# ML estimates for known or invented materials (not simulated directly)

With ML-r2SCAN+rVV10, we obtain for InV₃O₉(331) surface (space group C2/c, monoclinic) an E_vac − E_VBM of 8.35 eV.
Calculations on CdZr4(PO4)6 (space group Pc) with ML-r2SCAN yield an effective hole mass of 18.1 m_0.